Estimates, from a fitted model

Moreover, F₂ has an ML-estimated elastic stiffness c_12 of 2.1 GPa.
The room-temperature ML-estimated elastic constant C12 of KSe₂ is 56 GPa.